Formula & Symmetry & System & Method & Remark & Result \\
\hline
WTi$_5$ & P6$_3$22, No. 182 & - & ML-DFT-r2SCAN & - & intrinsic resistivity at 300 K 76 μΩ·cm \\
Zn$_2$AlAsTe$_2$ & Imm2, No. 44 & (010) face & ML-r2SCAN+rVV10 & - & surface energy σ 0.48 J m-2 \\
interface of β-In$_{0.25}$Al$_{0.75}$GaO$_3$ with β-Al$_{0.75}$In$_{0.5}$Ga$_{0.75}$O$_3$ on a (−201) β-Ga$_2$O$_3$ substrate & - & - & an ML model of a dielectric-dependent hybrid with spin–orbit coupling & this method failed a lab check & conduction band offset E$_c$(β-Al$_{0.75}$In$_{0.5}$Ga$_{0.75}$O$_3$) − E$_c$(β-Al$_{0.75}$In$_{0.25}$GaO$_3$) -0.31 eV \\
melt-quenched amorphous Ni$_{45}$W$_{27}$P$_{17}$B$_{11}$ & - & - & ML-DFT-r2SCAN & a learned potential made the glass; the modulus is about 15% above a fully relaxed glass's & Young's modulus 171 GPa \\
CsBS2 & Immm & interstitial H, in the growth that favours it most & ML-r2SCAN+rVV10 with HSE06 band edges & further charges may be stable & formation energy with the Fermi level at midgap 1.79 eV \\
amorphous Zn69Al21Ca10 oxide & - & - & ML-r2SCAN+rVV10 & a learned potential made the glass & material density 4.63 g/cc \\
InSb(110) [F-43m] covered by VB$_2$(10-12) [P6/mmm] & - & - & ML-r2SCAN+rVV10 with HSE06 band edges & this method failed a lab check & barrier height Φ$_{Bn}$ -0.23 eV \\
Bi$_3$O$_4$Cl & Pnnm, No. 58 & - & ML-DFT-r2SCAN & without LO-TO splitting & top zone-centre optical mode 631 1/cm \\